Machine-learning estimates, not calculations

Calculations on the (Cl_i + Ti_B) complex in boron nitride (BN) [F-43m] with ML-hybrid DFT (HSE06) yield a binding energy for neutral pair from neutral constituents (isolated defects minus complex) of 1.91 eV. Calculations on the (Re_C + Cl_C) complex in 4H-silicon carbide with ML-hybrid DFT (HSE06) yield a binding energy for (Cl_C–Re_C)^3+ from Cl_C^2+ + Re_C^1+ (isolated defects minus complex) of -0.13 eV. With ML-hybrid DFT (HSE06), we obtain for the (N_i + V_Hf) complex in monoclinic hafnia a binding energy for Fermi level at the host's own trapped hole's level (isolated defects minus complex) of 2.82 eV. With ML-hybrid DFT (HSE06), we obtain for interstitial F next to interstitial O in bixbyite In2O3 [Ia-3] a binding energy for neutral pair from neutral constituents (isolated defects minus complex) of 0.77 eV. Calculations on Sr on Si's site next to interstitial Na in alpha-quartz SiO2 [P3221] with ML-hybrid DFT (HSE06) yield a binding energy for E_F at the CBM (isolated defects minus complex) of 0.68 eV. With surrogate hybrid DFT (HSE06), we obtain for the (Ge_Al + Ba_Al) complex in aluminum nitride (AlN) a binding energy for (Ba_Al–Ge_Al)^0 from Ba_Al^1- + Ge_Al^1+ (isolated defects minus complex) of 0.67 eV. With estimated hybrid DFT (HSE06), we obtain for the (H_i + Cl_Sb) complex in gallium antimonide (GaSb) a binding energy for (Cl_Sb–H_i)^1+ from Cl_Sb^0 + H_i^1+ (isolated defects minus complex) of 1.41 eV. With ML-hybrid DFT (HSE06), we obtain for the (Hf_La + Be_La) complex in hexagonal lanthana a binding energy for (Be_La–Hf_La)^2+ from Be_La^1+ + Hf_La^1+ (isolated defects minus complex) of 0.43 eV.